Estimates, from a fitted model

Columns: ML-estimated high-frequency dielectric constant; ML-estimated energy gap [electronvolts]; ML-estimated average atomic volume [Å³]
Cu1 S3 Tb1, 8.4 1.48 19.36
copper(I) fluoride, 3.43 2.63 13.38
I13 Rh3 Si1, 6.8 1.22 36.2
Eu1 S4 Y2, 6.1 1.89 23.5
P12 Pd4 S1, 15.0 0.82 17.03
In1 S3 Te2 Tl7, 11.7 0.86 29.7
Ca1 H2 S2, 3.54 4.62 18.38
In1 K1 O2, 3.53 3.81 14.34
antimony phosphide, 23.7 0.82 23.9
potassium trifluoroberyllate, 1.78 10.73 14.19
Be2 Eu1 Sb2, 11.7 0.59 22.7
Ca2 Mn1 Se3, 5.9 2.49 25.0
Mo1 O9 Te2 Zr1, 4.64 3.24 14.46
Co1 Fe1 Te6 Y2, 14.5 0.11 25.9
Zr0.92Sc0.08O1.9091, 4.82 5.37 11.46
As3 Li3 O12 Tl2, 3.36 3.15 12.56
Ce1 Co4 P12, 21.5 0.18 14.19
Ag1 Fe2 Se3 [P21/c], 9.1 0.54 22.6
Ge0.9Si0.1O, 4.87 2.92 16.17
As2 Ga1, 12.7 0.91 22.7
CdBr, 4.70 2.69 29.2
O3 Rb1 Sb1, 2.96 4.06 16.20
iron(III) iodide, 6.0 2.65 35.6
Nb2 Ni1 S5, 22.7 0.28 18.30